Estimated by a model fitted to DFT

Task: estimate the surrogate r2SCAN result for Ga interstitial migration in zinc-blende aluminium arsenide (1+ charge state).
Answer: migration barrier 1.15 eV

Task: estimate the estimated r2SCAN result for S interstitial migration in 4H-carborundum (2- charge state).
Answer: migration barrier 1.76 eV

Task: estimate the ML-predicted r2SCAN result for diffusion of the Se_O-Va_O complex in bixbyite scandium(III) oxide (2+ charge state).
Answer: migration barrier 2.19 eV

Q: What does surrogate r2SCAN give for Ru interstitial migration in wurtzite zinc(II) oxide (1+ charge state)?
A: The migration barrier is 0.85 eV.